These calculated values have been blurred a little, so none is exact

Formula & System & Method & (−1/−2) thermodynamic transition level above the valence band edge [eV] \\
\hline
wurtzite AlN & substitutional Ti on the Al site paired with an interstitial H atom & approximate HSE & 5.56 \\